# Properties predicted by machine learning for known or invented materials

ML-r2SCAN+rVV10 with HSE06 band edges gives rhombohedral Sb$_{2}$TeSe$_{2}$(0001) covered by orthorhombic CaTiO$_{3}$(010) a hole barrier from CaTiO$_{3}$ into Sb$_{2}$TeSe$_{2}$ of -1.92 eV.
ML-r2SCAN meta-GGA gives Sr$_{2}$Li$_{2}$Ca$_{3}$Ag$_{3}$P$_{5}$ in P2$_{1}$/c an effective mass (holes) of 0.300 m0.
ML-r2SCAN meta-GGA gives CaHfGe2O7 in C2 an effective mass (holes) of 3.20 m0.
ML-r2SCAN meta-GGA gives the (131) surface of Ag2SnOS2 in Cmc21 an IP of 5.90 eV.
ML-HSE06, on the structure from r2SCAN predicts that Li8NbO6 in P-1 has an ion-clamped dielectric constant of 3.26.
ML-r2SCAN and r2SCAN+rVV10 predicts that YAgGeTe3 in P21/m has a static dielectric constant ε$_{0}$ of 33.5.
ML-r2SCAN meta-GGA gives amorphous SiO2/HfO2 with an oxide layer of 50% P and 50% Sc (remark: a learned potential made the glass; this method failed a lab check; the HfO2 is largely crystalline) a shift in threshold voltage of -0.279 V.
ML-r2SCAN+rVV10 predicts that paired Zn-on-Se and Se-on-Zn antisites in ZnSe in P6$_{4}$22 (charge: 0) has a total energy change on exchanging the positions of two nearby atoms of 4.91 eV.
ML-r2SCAN with HSE06 band edges gives a germanium vacancy (Vac$_{\mathrm{Ge}}$) in Ba$_{2}$VGe$_{5}$S$_{8}$F$_{56}$ in P2/m (growth conditions most conducive to defect formation) (remark: further charges may be stable) a formation energy with the Fermi level at midgap of 3.19 eV.
ML-r2SCAN+rVV10 predicts that tetragonal Ir$_{3}$Si(101) on hexagonal Sc$_{2}$O$_{2}$S(0001) (remark: this method failed a lab check) has a work of separation per unit area of 1.29 J/m2.
ML-r2SCAN with HSE06 band edges gives the interface between TaS$_{2}$ and CdSe(0001) (remark: this method failed a lab check) a Schottky barrier Φ$_{n}$ of 0.11 eV.
ML-r2SCAN+rVV10 gives amorphous Ge32As12Te42S14 (remark: a learned potential made the glass) a mass density ρ$_{m}$ of 4.90 g/cm^3.
ML-r2SCAN meta-GGA predicts that Li$_{3}$Mg$_{10}$Zn$_{2}$Cu$_{8}$Pd$_{6}$ in Cmce (remark: without LO-TO splitting) has a top zone-centre optical mode of 357 cm-1.
ML-r2SCAN+rVV10 predicts that cubic NiMnSb(100) on tetragonal BaS$_{3}$(001) (remark: this method failed a lab check) has a work of separation per unit area of 2.44 J/m2.
ML-HSE06 hybrid DFT gives Sn$_{3}$SiO$_{8}$ in P3$_{2}$21 an estimated band gap of 4.00 eV.
ML-r2SCAN meta-GGA gives the (01-15) surface of Ge3Sb4Se9S3 in R3c an IP of 5.62 eV.